Estimates, from a fitted model

# ML-estimated Debye characteristic temperature [kelvin]; ML-estimated compression modulus [GPa]; ML-estimated average volume per atom [Å³/atom]; ML-estimated room-temperature thermal conductivity [W/(m K)]
Pd0.975Ge0.025: 270 192 14.85 54
Sc2FeGa8: 350 89 16.66 27
EuPd2Si1.49Ge0.51: 256 109 17.98 18
Cr2AsSe4: 238 43.8 21.3 2.0
HfPd2: 234 162 16.59 20
Li0.88Nb3O0.68N3.32 [P63/mcm]: 465 227 10.80 13
Ta0.6V0.4Co2Te2: 218 57 19.16 2.4
YNi2In2C: 295 124 16.05 18
HfFePd [Cmcm]: 279 161 15.74 12
B2SnW5: 368 290 13.44 20
NiBiSeS: 204 59 20.5 1.2
TaPdSe5: 184 34.8 22.4 4.4
Li7SrY2Al15O30: 707 131 9.98 3.3
NiSbTe: 256 86 20.9 25
CrAgTe2: 143 45.6 25.0 0.64
LaGaNiO: 310 109 16.89 7.9
Eu0.64Nb0.36: 155 33.9 31.2 4.1
SrBi2: 148 40.4 33.4 11
LuAgNi4: 323 152 13.99 31
K0.95Ni1.86S0.2Se1.8: 208 38.1 20.4 2.4
Ti2SnPtC2: 365 176 13.58 15
LaFeAgTe2Se [Cmcm]: 185 45.4 26.2 0.79
YNi3As2: 361 137 14.76 12
FeScSi: 472 128 15.14 6.9
Li3V2(AsO4)2F3: 436 55 11.91 1.9
Na2PdPb: 169 37.8 22.4 25
Ho3In: 186 52 27.9 9
Sr2BaZn2P2O2: 305 64 19.82 1.7
LuGa6As6: 303 74 22.6 5.3
Ba2Gd(CuO2)4: 337 110 13.55 3.6
CaPdBS: 339 94 16.78 7.9
InSiPd2: 235 135 15.65 25